Approximate values: calculated results with some random noise added.

System: a defect pair of a titanium dopant on an indium site and a nitrogen dopant on an oxygen site in bixbyite indium(III) oxide; functional: approximate r2SCAN; lowest energy found relative to the nearest pair (charge 0, 4.78 Å apart): about 0.3 eV.
The approximate r2SCAN number for the energy relative to the main interface site (in place of Ge, in the second atomic layer of Si0.75Ge0.25) of Bi in place of Ge or Si at the interface of Si0.75Ge0.25 on Si(001) (1.69×10¹⁴ per cm²) (remark: the alloy is an ordered stand-in) is about 0.02 eV.
Estimated electron barrier for cubic TiN (100) on top of cubic AgSbF₆ (100) (remark: this method failed a lab check: a barrier's change between two metals on one substrate) (approximate r2SCAN+rVV10 with HSE06 band edges): about -0.1 eV.
Checked the approximate r2SCAN migration barrier (in all three dimensions) for boron interstitial migration in diamond-cubic germanium (Fd3̄m, no. 227, 1+ charge state) and got about 0.7 eV.
For zirconium interstitial migration in orthorhombic yttrium fluoride (Pnma, no. 62, 2+ charge state, unpaired electrons: 2) (remark: If the spin changes on the way, to 0 unpaired electrons, the barrier in r2SCAN could be as low as 1.15 eV, or lower if opposite spins part; If the spin changes on the way, to 0 unpaired electrons, the barrier in HSE06 could be as low as 1.09 eV, or lower if opposite spins part), the approximate r2SCAN upper bound on the migration barrier (in all three dimensions) is about 2.04 eV.
For a defect pair of oxygen at an interstitial site and a carbon self-interstitial in 4H-silicon carbide, the approximate HSE06 transition level above valence band (+1/0) is 2.01 eV.
As for a defect pair of hydrogen at an interstitial site and a niobium dopant on a zirconium site in m-zirconium dioxide, the binding energy (positive if they attract) (Nb_Zr(0) + H_i(+1) → Nb_Zr–H_i(+1)) with approximate PBE0 comes out at about 0.1 eV.
Applied to a defect pair of a tantalum dopant on a hafnium site and a strontium dopant on a hafnium site in orthorhombic HfO₂ (hafnia) (Pca2₁, no. 29), approximate r2SCAN gives the binding energy (positive if they attract) (Sr_Hf(-2) + Ta_Hf(0) → Sr_Hf–Ta_Hf(-2)) as about 0.1 eV.
We report the approximate HSE06 binding energy (positive if they attract) (between neutral defects) for La on Sr's site next to a vacancy of Ti in tetragonal SrTiO3 (I4/mcm) (remark: sensitive to the host's soft mode; the perfect host can distort, which the reference lacks; the host may rearrange around La_Sr–v_Ti(0); La_Sr–v_Ti can rearrange into a lower defect; the host may rearrange around v_Ti(0); v_Ti can rearrange into a lower defect) as 2.1 eV.
Approximate HSE06+SOC | the InₓAl₁₋ₓP (x = 0.5)/GaAs₀.₈₁₂₅P₀.₁₂₅Sb₀.₀₆₂₅ heterojunction on a (110) GaAs substrate | electron barrier from the first layer into the second | about -0.1 eV
